## junction between GaP0.6875As0.3125 and Ga0.8125In0.1875P (substrate: Al0.375Ga0.625P(001))
ML-HSE06 + spin-orbit coupling results
remark: this method failed a lab check
hole barrier from the first layer into the second: 0.2 eV

## junction between Ga0.5In0.5P and Al0.0625Ga0.9375As0.25P0.75 (substrate: GaAs(001))
ML-HSE06 + spin-orbit coupling results
remark: this method failed a lab check
hole barrier from the first layer into the second: -0.2 eV

## GaAs0.875Sb0.125/In0.75Al0.25P on GaAs(001)
ML-HSE06 + spin-orbit coupling results
remark: this method failed a lab check
hole barrier from the first layer into the second: 0.7 eV

## junction between In0.4375Al0.5625As0.75P0.25 and Ge0.5Si0.5 (substrate: Ge(110))
ML-HSE06 + spin-orbit coupling results
remark: this method failed a lab check
hole barrier from the first layer into the second: -0.5 eV